Estimates, from a fitted model

# ML-estimated band gap [eV]; ML-estimated indentation hardness [HV]
Ti0.515Al0.5S2 = 1.21 210
Zn2As1.1Bi0.9O5 = 2.94 360
Tl2V2Co2Sn3O14 = 1.98 540
Ca2ZnCl2O2 = 4.21 280
InCuSiSe4 (space group No. 82) = 1.95 290
NaVO3NH3 = 3.20 220
Sm3Zr3Ta5O23 = 4.33 781
Mg0.04Ni0.96O = 3.81 633
CrBi2Br2O11 = 2.68 210
Si6H2O13 = 8.17 900
Zn0.91Ca0.09O (space group No. 186) = 3.33 503
TmP2BiO8 = 4.38 593
BaLi2Ge0.02Sn0.98S4 = 3.11 240
LaBiSSe0.25Te0.75O = 0.46 180
Rb2SiBi2S6 (space group Cc) = 1.81 110
BaAg1.98Na0.02GeS4 = 2.05 190
Ba2As1.5Sb0.5S5 = 1.97 120
Ca5Mn3As6Se13S4 = 1.62 140
SmLaV2O8 = 3.43 560
Al4(Hf2S6)3 (space group No. 5) = 2.07 310
Eu3P2S8 = 2.33 230
Zr0.9Y0.1O1.91 = 5.13 1400
Cu3Hg2I10 = 1.97 80
NaSc3Te5 = 0.80 200
Dy2YCrO6 = 3.17 1200
ZnO0.9S0.1 (space group No. 186) = 2.97 420
Ba(AlSe2)2 = 4.19 210
SrAl2ZnO5 = 5.07 900
NiTePS2 = 1.27 290
K2Si0.1Sn0.9As2S6 = 1.92 67
Ge2NiOS6Sr2 (space group No. 113) = 2.55 330
AlInO3 (space group Cc) = 4.24 1300